Estimated by a model fitted to DFT

With ML-estimated HSE, we obtain for B on Si's site next to Sb on Si's site in α-quartz SiO2 in P3221 a binding energy (positive if they attract) (B_Si(-1) + Sb_Si(-1) → B_Si–Sb_Si(-2)) of -0.25 eV.